Properties predicted by machine learning for known or invented materials

1. tetragonal Sn5Co4Ta (P4/mmm, tetragonal): ML-DFT (r2SCAN) intraband plasma frequency 3.00 eV
2. tetragonal Ga2PtNb (P4/mmm, tetragonal): ML-DFT (r2SCAN) intraband plasma frequency 5.19 eV
3. cubic RuTa3Pb2 (F-43m, cubic): ML-DFT (r2SCAN) intraband plasma frequency 2.55 eV
4. monoclinic TiLu2GeTe4 (P2_1, monoclinic): ML-r2SCAN+rVV10 intraband plasma frequency 1.09 eV
5. hexagonal Sn2CrLi6 (P-62m, hexagonal): ML-DFT (r2SCAN) intraband plasma frequency 3.18 eV
6. tetragonal CuYSb (P4/nmm, tetragonal): ML-DFT (r2SCAN) intraband plasma frequency 3.54 eV
7. orthorhombic GaMoCu2 (Pmna, orthorhombic): ML-DFT (r2SCAN) intraband plasma frequency 4.42 eV
8. orthorhombic Cd2RhBa (Cmcm, orthorhombic): ML-DFT (r2SCAN) intraband plasma frequency 3.63 eV
9. orthorhombic RhMgAs (Pnma, orthorhombic): ML-DFT (r2SCAN) plasma energy ħω_p (r2SCAN) 3.82 eV
10. monoclinic Sn2Ru2YLa (Cm, monoclinic): ML-DFT (r2SCAN) intraband plasma frequency 1.92 eV
11. triclinic Rh4Mg5Ge2 (P-1, triclinic): ML-DFT (r2SCAN) intraband plasma frequency 3.45 eV
12. hexagonal AlCuSc (P-62m, hexagonal): ML-DFT (r2SCAN) intraband plasma frequency 3.94 eV
13. hexagonal TiAs (P6_3/mmc, hexagonal): ML-DFT (r2SCAN) intraband plasma frequency 2.87 eV
14. trigonal Sn6Te3As3S16 (P-3m1, trigonal): ML-DFT (r2SCAN) intraband plasma frequency 1.15 eV
15. monoclinic W14VTa (Cm, monoclinic): ML-DFT (r2SCAN) intraband plasma frequency 6.29 eV
16. monoclinic Ho2Ti7HgSb9Pd9 (P2/m, monoclinic): ML-DFT (r2SCAN) intraband plasma frequency 1.61 eV
17. rhombohedral IrCoSb2 (R-3m, rhombohedral): ML-DFT (r2SCAN) intraband plasma frequency 4.42 eV
18. rhombohedral Hf3Zn2GePd10 (R-3, rhombohedral): ML-DFT (r2SCAN) intraband plasma frequency 2.96 eV
19. monoclinic Ga2Ag5Ca2 (C2/c, monoclinic): ML-DFT (r2SCAN) intraband plasma frequency 4.07 eV
20. triclinic Ca3Zn2Si3Ge3Pd6 (P-1, triclinic): ML-DFT (r2SCAN) intraband plasma frequency 4.29 eV
21. hexagonal IrGa2Mg12O9 (P-6m2, hexagonal): ML-DFT (r2SCAN) intraband plasma frequency 3.17 eV
22. Zn4Ta3 (C2/m): ML-DFT (r2SCAN) intraband plasma frequency 4.27 eV
23. rhombohedral CuLaGeO (R-3m, rhombohedral): ML-DFT (r2SCAN) intraband plasma frequency 3.41 eV
24. rhombohedral Ni3Sb8Au9 (R-3m, rhombohedral): ML-DFT (r2SCAN) intraband plasma frequency 5.02 eV